According to ML-HSE06, an Au_Cd center in Be1 Cd1 O2 (Pna21) (remark: further charges may be stable) has an acceptor ionization energy (0/-) of 1.76 eV.

According to ML-HSE06, a Li_Zn center in Hg1 S2 Zn1 (P3m1) (remark: further charges may be stable) has an acceptor ionization energy (0/-) of 0.04 eV.

According to ML-r²SCAN with HSE06 band edges, a Co_I center in C16H14INS (P-1) (remark: further charges may be stable) has an acceptor ionization energy (0/-) of 2.49 eV.

At the ML-r²SCAN+rVV10 with HSE06 band edges level, a N_S center in Cd2 Mg2 S1 Se3 (C2) (remark: further charges may be stable) shows an acceptor ionization energy (0/-) of 0.72 eV.